# Surrogate-model predictions for possibly hypothetical materials (not first-principles results)

ML-r2SCAN+rVV10 shifted to the HSE06 gap run on C16H13Br2NO (P21/m) finished: ideal solar conversion efficiency of a 0.5 micron thick PV cell without phonon-assisted absorption = 2.3 %